Ce1 Cs2 Na2 S4 [C2/m, monoclinic]
functional: ML-r²SCAN+rVV10
estimated bandgap energy: 1.23 eV

ScTa5FeSb5O28 [C2]
functional: ML-r²SCAN
estimated bandgap energy: 2.23 eV